Surrogate-model predictions

Compound & Functional & Work of separation W$_{sep}$ [J m⁻²] \\
\hline
film of InN(11$\bar{2}$0) [P6$_3$mc] on CdSe(110) [F$\bar{4}$3m] & estimated r²SCAN+rVV10 & 0.92 \\
film of Ga$_4$GeO$_8$(001) [C2/m] on BaZrO$_3$(110) [Pm$\bar{3}$m] & estimated r²SCAN+rVV10 & 1.46 \\